compound & symmetry & case & method & remark & result \\
\hline
lithiophosphate-type Li$_3$PO$_4$(010)/Fe(110) interface & - & - & ML-r2SCAN+rVV10 & this method failed a lab check & interfacial work of separation 0.7 J/m^2 \\
Rb2LiCuF6 & P-3m1 & - & ML-r2SCAN & - & effective mass (holes) 24 m₀ \\
Sc$_4$Ti$_2$Fe$_2$Si$_5$ & #12 & - & ML-r2SCAN & - & Drude plasma energy ħΩ_p 1.5 eV \\
amorphous Ge$_{0.71}$Al$_{0.21}$Y$_{0.08}$O$_{1.3}$N$_{0.37}$ & - & - & ML-r2SCAN & a learned potential made the glass & formation energy -2.0 eV per atom \\
amorphous Sb$_{0.4}$Te$_{0.2}$Se$_{0.4}$ & - & - & ML-r2SCAN & a learned potential made the glass & ε(0) 36 \\
ZrO2 & Pbcn & neutral O vacancy, O-rich & ML-r2SCAN & - & defect formation energy 6.7 eV \\
InFe$_2$Al$_5$ & #139 & - & ML-r2SCAN & - & Drude plasma energy ħΩ_p 3.7 eV \\
amorphous Ta$_2$O$_5$-SiO$_2$-HfO$_2$ (36.1 mol% Ta$_2$O$_5$ and 20.4 mol% HfO$_2$, balance SiO$_2$) & - & - & ML-r2SCAN & a learned potential made the glass & ε(0) 11 \\
amorphous Zn40Si30Ge30 oxide & - & - & ML-r2SCAN & a learned potential made the glass & ε(0) 8 \\
Ba$_2$PbHfO$_6$ (100) surface & #225 & from the bulk band edges & ML-HSE06 & - & ionization energy 5.6 eV \\
LaSi on AlN(0001) & - & - & ML-r2SCAN & - & interfacial energy σ 1.7 J/m^2 \\
junction between Hg$_{0.625}$Zn$_{0.375}$S$_{0.8125}$Te$_{0.1875}$ and In$_{0.0625}$Al$_{0.625}$Ga$_{0.3125}$As on Zn$_{0.0625}$Cd$_{0.9375}$S(110) & - & - & ML-HSE06 + spin-orbit coupling & this method failed a lab check & E$_v$(Hg$_{0.625}$Zn$_{0.375}$S$_{0.8125}$Te$_{0.1875}$) - E$_v$(In$_{0.0625}$Al$_{0.625}$Ga$_{0.3125}$As) -0.3 eV \\
amorphous Si$_{0.71}$Ta$_{0.29}$O$_{1.61}$N$_{0.35}$ & - & - & an ML model of a learned potential & - & mass density 3.9 g/cc \\
K4HfTiSb4S12 & P21 & - & ML-r2SCAN+rVV10 & - & G-modulus 14 GPa \\
Ba$_3$Ti$_3$O$_6$(ScO$_3$)$_2$ & #189 & - & ML-HSE06 & - & high-frequency dielectric constant ε$_∞$ 4.4 \\
junction between In$_{0.625}$Al$_{0.375}$As$_{0.5625}$Sb$_{0.4375}$ and AlGaSb (50% Al) on InP(001) & - & - & ML-HSE06 + spin-orbit coupling & this method failed a lab check & E$_c$(Al$_{0.5}$Ga$_{0.5}$Sb) - E$_c$(In$_{0.625}$Al$_{0.375}$As$_{0.5625}$Sb$_{0.4375}$) 0.3 eV \\
Ra$_2$NaAg$_6$Ge$_2$AsSe$_{12}$ & #11 & - & ML-r2SCAN & - & G-modulus 14 GPa \\
NdHoB2N4 & R32 & (11-26) surface & ML-r2SCAN & 4f levels left out & ionization energy 3.6 eV \\
RbSmSe$_2$(10-11) on top of Cu$_2$ZnGeSe$_4$(001) & - & - & ML-r2SCAN+rVV10 with HSE06 band edges & 4f levels left out & E$_v$(RbSmSe$_2$) - E$_v$(Cu$_2$ZnGeSe$_4$) -1.0 eV \\
ScCr$_3$C$_3$ & #214 & - & ML-PBEsol & - & estimated band-gap energy 0.0 eV \\
ScAl$_7$O$_{12}$ & #148 & - & ML-r2SCAN+U and HSE06 & - & high-frequency dielectric constant ε$_∞$ 3.2 \\
amorphous W47Mo45B8 & - & - & ML-r2SCAN & a learned potential made the glass; the modulus is about 15% above a fully relaxed glass's & E-modulus 210 GPa \\
BaTi$_8$NbGa$_{26}$AlO$_5$ (001) surface & #38 & - & ML-r2SCAN & - & r²SCAN adsorption energy of F -1.3 eV \\
La$_4$Bi$_2$S$_3$ & #164 & - & ML-r2SCAN+D4 & - & heat of formation -1.9 eV per atom \\
amorphous Sc$_{0.52}$Si$_{0.45}$La$_{0.03}$O$_{0.94}$N$_{0.53}$ & - & - & ML-r2SCAN & a learned potential made the glass & formation energy -2.6 eV per atom \\
amorphous Nb$_{44}$Sb$_{36}$Se$_{14}$Ga$_6$ & - & - & ML-r2SCAN+rVV10 & a learned potential made the glass & E-modulus 74 GPa \\
Na$_5$Y$_5$Te$_6$S$_4$ & #12 & - & ML-r2SCAN & - & average lattice thermal conductivity κ$_L$ at room temperature without isotope scattering (Boltzmann transport equation, r2SCAN) 1.7 W/(m·K) \\
Ag(111) on a La$_2$O$_2$Te(103) substrate & - & - & ML-r2SCAN+rVV10 & this method failed a lab check & interfacial work of separation 0.9 J/m^2 \\
KLaPdO$_3$ (131) surface & #12 & - & ML-r2SCAN & - & ionization energy 3.8 eV \\
anti-CdI2-type Ta$_2$C(01−11)/Ni(001) interface & - & - & ML-r2SCAN+rVV10 & this method failed a lab check & interfacial work of separation 4.5 J/m^2 \\
KHf$_2$S$_4$ (100) surface & #59 & - & ML-r2SCAN & - & γ$_{surf}$ 0.3 J/m^2 \\
barium indate & #15 & - & ML-r2SCAN & - & effective mass (holes) 1.1 m₀ \\